However they are worded, all statements below give machine-learned estimates of the named method's results, not calculations or measurements. Some random noise has been added.

Modelling the interface between Ag(111) and LaOBr(001) (matlockite structure) containing 3.5e14 magnesium atoms per square centimetre (remark: not checked against measurements) with estimated r²SCAN, one finds that the relaxed separation work (lower of the values for leaving the impurity on the film or on the substrate) is 0.23 J m⁻².
If you need the relaxed work of separation for a layer of Tl(0001) on a substrate of B-terminated TaB2(0001) (aluminium diboride structure) with oxygen impurities at 1.3e15 cm⁻² sandwiched between them (remark: not checked against measurements), estimated r²SCAN gives 0.42 J m⁻².
For the Rh(001)/HfO2(001) (tetragonal zirconia structure) interface with 7.9 atoms of oxygen per square nanometre (remark: not checked against measurements), we find the estimated r²SCAN impurity-modified work of separation to be about 0.6 J m⁻².
In this work, the relaxed interfacial work of separation for the interface between Ag(111) and N-terminated Ta2N(11-21) (ε-Fe2N structure) containing an amount of hydrogen equivalent to 0.80 ML (remark: this method has passed no lab check, and failed one on pairs that react) at the estimated r²SCAN+rVV10 level is about 1.2 J m⁻².
For an overlayer of W(110) on Pd2Si(0001) (Fe2P structure) with fluorine at an areal density of 11.1 nm^-2 at the buried interface (remark: not checked against measurements), the estimated r²SCAN work of separation (relaxed separated slabs minus the joined interface, per unit area, with the impurity on its preferred side) is about 0.6 J m⁻².
The short answer is that the estimated r²SCAN+rVV10 relaxed work of separation for the Ag(001)-on-Ta-terminated TaN(0001) (ε-TaN structure) interface carrying 10.3 atoms/nm² of boron (remark: this method has passed no lab check, and failed one on pairs that react) is 2.4 J m⁻².
According to estimated r²SCAN+rVV10, the relaxed work of separation for SrO-terminated SrTiO3(001) (cubic perovskite structure) coated with Nb(110), with sulfur at 1/2 monolayer coverage at the boundary (remark: this method failed a lab check: a work of adhesion's change between two substrates) equals 0.9 J m⁻².
Estimated work of separation after relaxation for AgMg(110) on ZrO2(111) (baddeleyite structure) with boron at a coverage of 0.55 ML between them (remark: not checked against measurements) (estimated r²SCAN): 0.9 J m⁻².
This section concerns the Pt(001)/KCl(110) (rock salt structure) boundary decorated with 0.94 ML of phosphorus (remark: not checked against measurements), whose work of separation after relaxation in estimated r²SCAN is 0.16 J m⁻².
When the Cu(111)/Hf-terminated HfB2(0001) (aluminium diboride structure) interface after the addition of silicon at a dose of 9.2e14 cm^-2 (remark: this method has passed no lab check, and failed one on pairs that react) is treated with estimated r²SCAN+rVV10, the relaxed work of separation (cost per unit area of detaching the film, with the impurity on the more favourable face) is 2.84 J m⁻².
For a system consisting of a film of Pd(001) on B-terminated Mo2B(001) (CuAl2 structure) with silicon at 13.1 atoms per nm² at the interface (remark: not checked against measurements), the estimated r²SCAN relaxed work of separation is 3.07 J m⁻².
According to estimated r²SCAN, the work of adhesion (energy per area to part the interface into relaxed surfaces, leaving the impurity where the energy is lower) for an interface holding 13.0 atoms/nm² of boron between Ni(111) and PtCoO2(01-12) (delafossite structure) (remark: not checked against measurements) equals about 2.62 J m⁻².
